Q: What does ML-r2SCAN+rVV10 give for glassy ZnO-BaO-WO$_3$ (molar ratio 55:29:16) (remark: a learned potential made the glass)?
A: The Young modulus is 53 GPa.

Q: What does ML-r2SCAN+rVV10 give for glassy ZnO-Bi$_2$O$_3$-ZrO$_2$ (molar ratio 69:14.9:16.1) (remark: a learned potential made the glass)?
A: The Young modulus is 72 GPa.

Task: estimate the ML-r2SCAN+rVV10 result for glassy C$_{75}$As$_{20}$Se$_5$ (remark: a learned potential made the glass).
Answer: Young modulus 107 GPa

Task: estimate the ML-r2SCAN+rVV10 result for amorphous C63Si37 at 2.555 g/cm³ (remark: a learned potential made the glass).
Answer: Young modulus 235 GPa

Q: What does ML-r2SCAN+rVV10 give for glassy Se$_{48}$Sb$_{36}$Ga$_{16}$ (remark: a learned potential made the glass)?
A: The Young modulus is 27.1 GPa.

Task: estimate the ML-r2SCAN+rVV10 result for amorphous Si57Hf30Zr13 oxide (remark: a learned potential made the glass).
Answer: Young modulus 83 GPa

Q: What does ML-r2SCAN+rVV10 give for glassy Se$_{62}$Ge$_{13}$Te$_{13}$Sb$_{12}$ (remark: a learned potential made the glass)?
A: The Young modulus is 16.1 GPa.

Q: What does ML-r2SCAN+rVV10 give for amorphous Al76Mo18Sc6 oxynitride with 45% N (remark: a learned potential made the glass)?
A: The Young modulus is 171 GPa.

Q: What does ML-r2SCAN+rVV10 give for glassy Si$_{84}$N$_{11}$O$_5$ (2.374 g/cm3) (remark: a learned potential made the glass)?
A: The Young modulus is 121 GPa.

Q: What does ML-r2SCAN+rVV10 give for glassy B$_2$O$_3$-TiO$_2$-HfO$_2$-ZrO$_2$ (molar ratio 24.2:48.4:22.4:5) (remark: a learned potential made the glass)?
A: The Young modulus is 96 GPa.

Q: What does ML-r2SCAN+rVV10 give for glassy Al$_2$O$_3$-La$_2$O$_3$-ZrO$_2$ (molar ratio 59.1:22.7:18.2) (remark: a learned potential made the glass)?
A: The Young modulus is 114 GPa.

Q: What does ML-r2SCAN+rVV10 give for amorphous Hf70Sr30 oxynitride with 44% N (remark: a learned potential made the glass)?
A: The Young modulus is 109 GPa.

Task: estimate the ML-r2SCAN+rVV10 result for glassy Y$_2$O$_3$-Nb$_2$O$_5$-SiO$_2$ (molar ratio 37.1:35.3:27.6) (remark: a learned potential made the glass).
Answer: Young modulus 93 GPa

Task: estimate the ML-DFT-r2SCAN result for melt-quenched amorphous Ni$_{75}$Si$_{25}$ (remark: a learned potential made the glass; the modulus is about 15% above a fully relaxed glass's).
Answer: Young modulus 129 GPa

Task: estimate the ML-r2SCAN+rVV10 result for amorphous Ge34S3Se63 (remark: a learned potential made the glass).
Answer: Young modulus 16.7 GPa

Task: estimate the ML-r2SCAN+rVV10 result for glassy SiO$_2$-ZrO$_2$-ZnO-B$_2$O$_3$ (molar ratio 33:30.9:29.8:6.4) (remark: a learned potential made the glass).
Answer: Young modulus 87 GPa

Task: estimate the ML-r2SCAN+rVV10 result for amorphous Ag68Y32 oxynitride with 48% N (remark: a learned potential made the glass).
Answer: Young modulus 71 GPa

Task: estimate the ML-r2SCAN+rVV10 result for amorphous Ge68Al12Se20 (remark: a learned potential made the glass).
Answer: Young modulus 73 GPa

Q: What does ML-r2SCAN+rVV10 give for glassy Se$_{64}$Ge$_{26}$Ti$_{10}$ (remark: a learned potential made the glass)?
A: The Young modulus is 18.4 GPa.

Task: estimate the ML-DFT-r2SCAN result for melt-quenched amorphous Bi$_{47}$Cu$_{26}$B$_{18}$Ta$_9$ (remark: a learned potential made the glass; the modulus is about 15% above a fully relaxed glass's).
Answer: Young modulus 43.8 GPa

Q: What does ML-r2SCAN+rVV10 give for glassy Ge$_{28}$S$_{28}$Se$_{22}$Te$_{22}$ (remark: a learned potential made the glass)?
A: The Young modulus is 16.5 GPa.

Task: estimate the ML-r2SCAN+rVV10 result for glassy Ge$_{55}$Se$_{40}$Te$_5$ (remark: a learned potential made the glass).
Answer: Young modulus 35.7 GPa

Q: What does ML-r2SCAN+rVV10 give for amorphous Y59Ta41 oxide (remark: a learned potential made the glass)?
A: The Young modulus is 109 GPa.

Q: What does ML-r2SCAN+rVV10 give for melt-quenched amorphous Ag$_{72}$Ge$_{23}$Sb$_5$ (remark: a learned potential made the glass)?
A: The Young modulus is 54 GPa.